Formula; Symmetry; Case; Method; Remark; Result
Au2Al6La3Sr3; P3; (0001) facet; ML-r²SCAN; -; work function 2.47 eV
delafossite-type CuAlO2(01−12)–V(110) interface; -; -; ML-r2SCAN+rVV10; this method failed a lab check; work of separation 2.62 J/m²